# Neural-network predictions for real and hypothetical materials

Compound & Space group & System & Theory & Remark & Result \\
\hline
melt-quenched amorphous La$_{0.79}$Hf$_{0.21}$O$_{1.6}$ & - & - & ML-r2SCAN meta-GGA & a learned potential made the glass & static dielectric constant ε$_{0}$ 25.3 \\
bcc chromium & - & dilute limit of Al doping & ML-r2SCAN meta-GGA & - & solution energy relative to the elemental solute -0.40 eV \\
CdS0.875Te0.125/Zn0.75Cd0.25Te on GaAs0.375Sb0.625(001) & - & - & ML-HSE06 + spin-orbit coupling & this method failed a lab check & hole barrier from CdS$_{0.875}$Te$_{0.125}$ into Zn$_{0.75}$Cd$_{0.25}$Te -1.08 eV \\
a-W$_{0.76}$Y$_{0.17}$Ta$_{0.07}$ & - & - & ML-r2SCAN meta-GGA & a learned potential made the glass & density (d) 14.56 g/cm³ \\
amorphous SiO2/HfO2 with an oxide layer of 50% Li and 50% Yb & - & - & ML-r2SCAN meta-GGA & a learned potential made the glass; this method failed a lab check; the HfO2 is largely crystalline & threshold voltage shift -0.653 V \\
orthorhombic MoSb$_{2}$O$_{6}$(010) surface & Fmm2, No. 42 & - & ML-r2SCAN+U & - & γ$_{surf}$ 0.35 J/m2 \\
orthorhombic Zn$_{2}$O & Cmcm, No. 63 & - & ML-HSE06 hybrid DFT & - & predicted band gap 0.00 eV \\
tetragonal MgBeS$_{2}$ & P$\bar{4}$m2, No. 115 & sulfur interstitial ($\mathrm{S_{i}}$) & ML-HSE06 hybrid DFT & further charges may be stable & (1+/0) defect level above the top of the valence band 0.60 eV \\
CaNiCd & Pnma & - & ML-r2SCAN meta-GGA & - & intrinsic resistivity at 300 K 13.3 micro-ohm cm \\
monoclinic vanadium pentoxide & P2$_{1}$/c, No. 14 & - & ML-HSE06 hybrid DFT & - & E$_{f}$ -2.30 eV atom⁻¹ \\
monoclinic Mn$_{4}$FeCo$_{3}$ & C2/m, No. 12 & - & ML-r2SCAN meta-GGA & - & plasma frequency 2.87 eV \\
K3Er(AsO4)2 & P1 & - & ML-r2SCAN meta-GGA & - & E$_{f}$ -2.24 eV atom⁻¹ \\